Estimates, from a fitted model

Columns: ML-estimated static dielectric constant; ML-estimated energy gap [eV]; ML-estimated melting point [K]; ML-estimated ion-clamped dielectric constant
SnBr5, 5.7, 2.76, 316, 3.8
SrHfTa₂O₈, 35.2, 4.32, 2182, 4.3
ClH7O10S, 5.5, 7.48, 324, 2.2
Ta₂Zn₄O₉, 14.3, 4.26, 1694, 4.0
monoclinic Mo₈.₉₅Ir₀.₀₅O₂₆ [P2/c], 30.5, 1.95, 1167, 6.2
Cs₂Gd₆Te₄O₂₁, 14.9, 4.27, 1929, 3.8
Y(LuO₂)₃, 12.0, 5.55, 2658, 3.6
Ba2TbCe0.018Nb0.7V0.3O6.036, 36.5, 3.16, 2385, 4.5
GdCr₃CoO₇, 14.2, 2.37, 2078, 5.0
K3LiF4, 6.2, 10.71, 1025, 1.9
Na2MgMnO4, 10.0, 2.28, 1598, 3.9
PbMo₀.₆Hf₀.₄O₃, 118, 1.48, 1535, 6.7
Ba₂La₅ClO₉, 21.9, 4.83, 2216, 4.0
cubic DyAgPd₆O₈ [Pm3̄], 15.0, 0.54, 1537, 10
Er₂CoSe₂S₂O₁₄, 7.9, 3.72, 1062, 3.1
CaMo₂O₇, 7.9, 3.83, 1118, 3.4
La₃O₉SbTe, 16.7, 3.75, 1802, 4.1
tetragonal CaSr₂Ge₂O₇ [P4̄2₁m], 10.4, 5.22, 1761, 2.9
Bi₀.₅Y₀.₅PO₄, 16.7, 4.48, 1494, 3.6
tetragonal SrPr₂Sc₂O₇ [P4₂/mnm], 25.2, 5.26, 2337, 4.3
tetragonal Sr₀.₅Ca₀.₅Ti₂PbO₆ [P4mm], 387, 3.46, 1619, 5.7
C₀.₉₅Ge₀.₀₅, 6.5, 4.34, 2084, 5.9
MgO₁₁Ta₄, 30.4, 4.45, 1994, 4.6
Ba4Dy3Nb2Cr3N15, 20.5, 1.35, 1773, 7.1
tetragonal Ba₃Ge₂O₇ [I4/mmm], 11.2, 4.72, 1676, 3.2
SrHf(SiO3)3, 7.8, 6.98, 1952, 2.7
SmGaSe₃, 15.1, 1.83, 1306, 7.2
Fe₃Ir₂F₁₅, 6.5, 2.34, 901, 3.1
C3N6Pr2 [C2/m], 11.3, 3.61, 1359, 4.4
tetragonal Cs₂CaSiO₄ [I4̄2m], 9.8, 5.60, 1520, 2.9
La₂MnBeO₆, 23.0, 2.09, 2001, 5.2
tetragonal Sr₂ZnSn₂O₇ [P4̄2₁m], 13.9, 3.93, 1837, 3.5